Properties predicted by machine learning

compound; space group; system; functional; remark; result
In3MnSc3ThO12; No. 146; -; ML-r2SCAN; -; lead of parallel spins over the best other order -2 meV per magnetic atom
V6Ir5Ni; Immm; -; ML-r2SCAN; -; log moment slope with log volume 7.55
NiTa2O6; No. 47; T/K = 300; ML-r2SCAN; -; lattice thermal conductivity in 100 nm grains 5.5 W/(m K)
Te12H19Br5O2; No. 2; -; ML-r2SCAN; -; r2SCAN gap without the coupling 1.03 eV
AgMgRhF6; No. 163; -; ML-r2SCAN; -; minimum lattice thermal conductivity 0.776 W/(m K)
La15Sc4Si18Pd7Au; No. 35; -; ML-r2SCAN; -; cohesive energy 5.20 eV/atom
Ba2SrWO6; No. 148; As-on-O substitution, growth conditions giving the lowest defect formation energy; ML-r2SCAN with HSE06 band edges; further charges may be stable; formation energy with Fermi level at valence band top (charge +2) -2.29 eV
Li2BeI4; No. 121; -; ML-HSE06; -; estimated band gap with spin-orbit coupling 5.05 eV